Calculated results with some random noise added

Interstitial H next to interstitial O in HfZrO4 [Pc] (an ordered alloy) was studied in approximate HSE06, where its binding energy (positive if they attract) (H_i(-1) + O_i(-2) → H_i–O_i(-3)) equals 0.7 eV.

B on N's site next to C on N's site in h-BN [P63/mmc] was studied in approximate HSE06 (remark: B_N–C_N(+3) may not be converged; B_N(+1) may not be converged), where its binding energy (positive if they attract) (B_N(+1) + C_N(+1) + h⁺ → B_N–C_N(+3)) equals 1.58 eV.

Within approximate HSE06, a Si_{Hf}-La_{Hf} pair in m-hafnium oxide (remark: the host may rearrange around La_Hf–Si_Hf(+2); the host may rearrange around La_Hf(+1)) is found to have a binding energy (positive if they attract) (La_Hf(+1) + Si_Hf(+1) → La_Hf–Si_Hf(+2)) of 0.74 eV.

C on N's site next to Mg on Ga's site in wurtzite GaN [P63mc] was studied in approximate HSE06, where its binding energy (positive if they attract) (between neutral defects) equals 0.48 eV.

A Mg_{Al}-C_{N} pair in aluminum nitride was studied in approximate HSE06, where its binding energy (positive if they attract) (between neutral defects) equals 1.15 eV.

A V_{O}-F_{O} pair in alpha-alumina [No. 167] was studied in approximate HSE06, where its binding energy (positive if they attract) (between neutral defects) equals 0.93 eV.

A Cuᵢ-Hf_{Si} pair in alpha-quartz silica [No. 154] was studied in approximate HSE06, where its binding energy (positive if they attract) (Hf_Si(0) + Cu_i(+2) → Hf_Si–Cu_i(+2)) equals 0.81 eV.

A S_{C}-S_{C} pair in 4H-silicon carbide [No. 186] was studied in approximate HSE06, where its binding energy (positive if they attract) (S_C(0) + S_C(0) → S_C–S_C(0)) equals 0.26 eV.

Within approximate HSE06, a Pt_{Si}-As_{Si} pair in silicon is found to have a binding energy (positive if they attract) (between neutral defects) of 1.15 eV.

Within approximate HSE06, a Gaᵢ-N_{O} pair in β-gallium oxide [No. 12] is found to have a binding energy (positive if they attract) (Fermi level at mid-gap) of 1.26 eV.

Within approximate HSE06, a S_{O}-Ag_{Zn} pair in zinc oxide is found to have a binding energy (positive if they attract) (Ag_Zn(0) + S_O(0) → Ag_Zn–S_O(0)) of 0.27 eV.

A Hᵢ-Sr_{Zr} pair in monoclinic zirconia was studied in approximate HSE06, where its binding energy (positive if they attract) (Sr_Zr(-2) + H_i(+1) → Sr_Zr–H_i(-1)) equals 0.92 eV.